ML-r2SCAN+rVV10 predicts that C14H20CoN18Se2 in P-1 has a net magnetization of 0.051 μ_B/atom.
ML-DFT-r2SCAN gives SrScNi10 in Pmmm a R at λ = 650 nm of 63.0 %.
ML-r2SCAN+rVV10 and r2SCAN predicts that GeP in C2/m has a dimensionless Fröhlich hole–phonon coupling constant of 0.096.
ML-DFT-r2SCAN predicts that AuCoFe in Imma has a d ln μ/d ln V of the magnetic moment μ of 0.36.